ML-r2SCAN shifted to the HSE06 gap gives BaMgMn2O6 [P-31m] an onset of direct absorption at 1 per μm of 4.06 eV.
ML-r2SCAN+U shifted to the HSE06 gap gives Mg3V6Ge3O22 [Aea2] an onset of direct absorption at 1 per μm of 2.78 eV.
ML-r2SCAN+rVV10 shifted to the HSE06 gap gives Y2SnAt2 [R-3m] an onset of direct absorption at 1 per μm of 0.84 eV.
ML-r2SCAN shifted to the HSE06 gap gives Li$_3$CoH$_6$ [Pnma, #62] an onset of direct absorption at 1 per μm of 4.70 eV.
ML-r2SCAN+rVV10 shifted to the HSE06 gap gives Rb$_2$MnSbI$_6$ [Fm-3m, #225] an onset of direct absorption at 1 per μm of 1.92 eV.
ML-r2SCAN shifted to the HSE06 gap predicts that K$_3$NaZn$_2$Si$_2$ [Pm, #6] has an onset of direct absorption at 1 per μm of 1.21 eV.
ML-r2SCAN shifted to the HSE06 gap predicts that EuHo2S4 [Pnma] has an onset of direct absorption at 1 per μm of 1.55 eV.
ML-r2SCAN+rVV10 shifted to the HSE06 gap gives C$_{16}$H$_{15}$NO$_3$S$_2$ [P-1, #2] an onset of direct absorption at 1 per μm of 3.41 eV.
ML-r2SCAN+rVV10 shifted to the HSE06 gap predicts that Cs$_2$Na$_2$TiS$_4$ [C2/m, #12] has an onset of direct absorption at 1 per μm of 3.46 eV.
ML-r2SCAN+rVV10 shifted to the HSE06 gap gives Cs2KAmCl6 [Fm-3m] an onset of direct absorption at 1 per μm of 3.68 eV.
ML-r2SCAN shifted to the HSE06 gap predicts that TlPbLaSi$_3$O$_9$ [P-1, #2] has an onset of direct absorption at 1 per μm of 5.00 eV.
ML-r2SCAN+rVV10 shifted to the HSE06 gap gives CsGaTl$_2$Cl$_8$ [R-3, #148] an onset of direct absorption at 1 per μm of 3.13 eV.
ML-r2SCAN shifted to the HSE06 gap predicts that Fr$_5$La$_4$Si$_4$O$_{16}$F [I-4, #82] has an onset of direct absorption at 1 per μm of 6.16 eV.
ML-r2SCAN+rVV10 shifted to the HSE06 gap gives Fr2NaScCl6 [Fm-3m] an onset of direct absorption at 1 per μm of 5.65 eV.
ML-r2SCAN shifted to the HSE06 gap gives YAg2GaS4 [I41/acd] an onset of direct absorption at 1 per μm of 2.63 eV.
ML-r2SCAN shifted to the HSE06 gap gives LuHSe [P4/nmm] an onset of direct absorption at 1 per μm of 2.87 eV.